Estimates, from a fitted model

For each compound: ML-estimated total thermal conductivity [W/(m K)]; ML-estimated modulus of rigidity [gigapascals]; ML-estimated Debye temperature [kelvin]; ML-estimated heat of formation [eV/atom]; ML-estimated bulk modulus [GPa]
Fe0.05Mn6.95C3: 7.7 93 500 -0.11 182
Zr1.12Rh0.98Sb0.72Bi0.18 (F-43m): 7.8 66 320 -1.0 139
corundum-type Co2O3: 18.3 125 650 -1.3 244
In0.1Al0.9Ru: 61 106 470 -0.57 204
As0.1In0.9: 20.4 9.3 120 -0.07 42.1
TlFe2Se2: 1.85 17.1 170 -0.31 38.5
Zn0.83Mg0.17Se: 4.35 25.5 270 -1.0 62
PdPS3: 4.55 11.3 190 -0.37 18.5
CsSiCl5: 0.61 4.71 150 -1.8 8.9
BaSi3GeO9: 2.79 60 560 -3.0 125
HfCl4O12: 1.92 12.8 240 -0.54 22.4
GeBTe3: 1.63 16.1 190 -0.04 33.2
Eu0.98Ca0.02Cl2: 1.28 16.9 220 -2.8 39.3
Si0.05As0.95: 2.65 23.3 250 -0.01 38.2
SrS3: 1.80 24.5 290 -1.3 41.6
Ga2SnTe: 5.3 25.5 240 -0.23 49.7
Bi2Se1.51Te1.49: 1.05 19.2 170 -0.22 40.7
Ba8Sn3Ge: 0.498 11.5 150 -0.65 22.8
RbV4.85Ti0.15Te8: 1.09 18.1 180 -0.61 34.4
Sr4InAgSe6: 0.65 23.2 220 -1.6 46.4
SrScS2F: 2.62 40.9 350 -2.8 72
YPtGa2: 17.1 53 300 -0.9 114
BaMg6Ga6Se16: 1.15 20.2 230 -1.2 41.5
In0.9Ga0.1As (F-43m, no. 216): 8.7 29.6 250 -0.29 60
BaCoPF: 7.9 40.5 330 -2.0 74
CsSc(WO4)2: 2.21 21.3 250 -2.6 34.3
Rb9Mn3ZnF23: 1.02 14.2 240 -2.9 30.9
Cs2Ca3PPb4Cl13: 0.444 10.8 170 -1.8 22.2
As9Ca5La3Si2: 1.62 33.3 280 -1.2 58
Ge0.25Sn0.75Te2: 0.75 13.2 160 -0.20 25.5
CCl3.6Br0.4: 1.15 4.25 160 -0.30 7.6
Mg4Sn3S10: 1.63 29.1 320 -1.1 56